Output of a DFT surrogate for possibly hypothetical materials (not calculations):

Within ML-r2SCAN, RbIrPbH6 (P3m1) is found to have a heat of formation of -0.22 eV atom⁻¹.
HfTi₃TaN₅ (Cm, No. 8) was studied in ML-r2SCAN, where its modulus of elasticity in shear equals 182 GPa.